Estimates, from a fitted model

ML-estimated band gap [eV]
Rb6 S23 Sn2 Ta4 | 2.07
Ba₀.₁₅Sr₀.₈₅Si₂ | 0.79
Ca3 Mg1 O9 V2 | 3.21
Sr0.999Eu0.001ClI | 5.89
Fe₀.₃Mn₀.₇O | 2.90
Ag2 I3 K1 | 3.18
B3 La1 Li6 O9 | 6.45
Na1 S2 Tl3 | 1.44